Calculated results with some random noise added

approximate HSE06 run on sapphire (Al2O3), N-N pair (N_O–N_O) finished: double donor level (+2/+1) below E_c = 5.64 eV
approximate HSE06 run on monoclinic HfO2 (P21/c, monoclinic), Ca-In pair (Ca_Hf–In_Hf) (remark: the host may rearrange around Ca_Hf–In_Hf(0); the host may rearrange around Ca_Hf–In_Hf(-1)) finished: acceptor level (0/-1) above E_v = 1.21 eV
approximate HSE06 run on 4H-SiC (P63mc, hexagonal), S-F pair (S_C–F_i) finished: binding energy of the complex for neutral pair from neutral constituents (positive means attraction) = 3.3 eV